Approximate values from a learned model (not simulated directly).

MgAlPSe in R3m, at 300 K | ML-r2SCAN | cutoff frequency for 50% of the phonon heat transport 85.3 cm⁻¹
Pd9Ga2Sb in P4/mmm | ML-r2SCAN | longitudinal sound velocity 4.60 km/s
monoclinic Y4ScS2Se in P2/m | ML-r2SCAN+rVV10 | C33 119 GPa
rhombohedral germanium dichloride in R-3m | ML-r2SCAN+U+rVV10 | C12 21 GPa
monoclinic CaMg3W10O28 in C2 | ML-r2SCAN+U | F_vib including zero-point energy at 298 K 47 meV/atom
Ac4Mg8Ta3NbN16 in Pmn21 | ML-r2SCAN | r2SCAN band gap without spin-orbit coupling 2.55 eV
tetragonal SrGdCuO2(AlO3) in P4bm | ML-r2SCAN shifted to the HSE06 gap | predicted absorption onset relative to the band gap 0.764 eV
orthorhombic Tb2ZrS5 in Pnma, vacancy on the terbium sublattice (V_Tb), in the growth that favours it most | ML-r2SCAN+rVV10 with HSE06 band edges (remark: further charges may be stable) | formation energy at the VBM for charge state +1 1.89 eV
cubic SiGe(110)/monoclinic Co2Al9(101) | ML-r2SCAN+rVV10 | shortest interatomic distance across the interface 2.25 Å
tetragonal C10H10Br4MnS2 in P4mm | ML-r2SCAN+rVV10 | phonon band center 936 cm⁻¹
orthorhombic sodium calcium phosphate in Pnma, at 300 K | ML-r2SCAN | lattice thermal diffusivity 1.71 mm²/s
tetragonal Ba2CaFe2TiO8 in P4/mmm | ML-r2SCAN+U | net spin moment 0.000 μ_B/atom
P63/mmc La(0001) on I4/mcm CuAl2(110) | ML-r2SCAN+rVV10 | contact potential -1.09 eV
monoclinic PbN2Br2 in C2/m | ML-r2SCAN shifted to the HSE06 gap+SOC | long-wavelength limit of the optical refractive index n∞ 1.96
rhombohedral BaGa2TiO6 in R3 | ML-r2SCAN | me* along c 6.1 m₀
monoclinic YAl7N8 in Cm | ML-r2SCAN | F_vib including zero-point energy at 1000 K -112 meV/atom
monoclinic AuTbSb in C2 | ML-r2SCAN+rVV10 | reflectivity (633 nm) 47.3 %
VMnFe14 in Cmmm | ML-r2SCAN | product of resistivity and electron mean free path along the most favourable axis 9.9 ×10⁻¹⁶ Ω m²
tetragonal Ca2RhAl7 in P-4m2 | ML-r2SCAN | crystal density 3.12 g/cc
trigonal K3Zn2PaO6 in P-3m1 | ML-r2SCAN shifted to the HSE06 gap | Abbe number (νd) 32.4
orthorhombic Na9Al9Te3Se8S16 in Amm2 | ML-r2SCAN | me* along c 1.47 m₀
tetragonal Mg2YO2(AsO4) in P4/mbm | ML-r2SCAN | maximum phonon gap width Δω_max 146 cm⁻¹
trigonal Y2TeSe2 in P-3m1 | ML-r2SCAN+rVV10 | tensile modulus 54 GPa
triclinic Ge3H17Se13SO in P-1 | ML-HSE06 | predicted band gap with SOC 2.21 eV
Si(001)/Ni2P interface | ML-r2SCAN with HSE06 band edges (remark: this method failed a lab check) | φBp 0.56 eV
orthorhombic NaZn2NdS4 in Pmn2_1 | ML-r2SCAN | atomization energy per atom 3.95 eV per atom
orthorhombic SrMnTi2N4 in Cmcm | ML-r2SCAN | density of states at the Fermi energy 0.181 per eV per atom
monoclinic CdAl2Te2Se2 in C2 | ML-r2SCAN+rVV10 and r2SCAN | C12 28 GPa
cubic YMgAgGa in F-43m | ML-r2SCAN (remark: probably metallic, and in good metals electrons carry most of the heat) | minimum lattice thermal conductivity 0.664 W m-1 K-1
Rb3PSe4 in Pmn21 | ML-r2SCAN+rVV10 and r2SCAN | ΣI_IR 985 km/mol
orthorhombic MgAu2Al3 in Pmc2_1 | ML-r2SCAN | product of resistivity and electron mean free path along the most favourable axis 11.2 ×10⁻¹⁶ Ω m²
triclinic Gd4Ta2O11 in P-1, at 300 K | ML-r2SCAN | isochoric heat capacity per unit volume 2.47 MJ/(m³ K)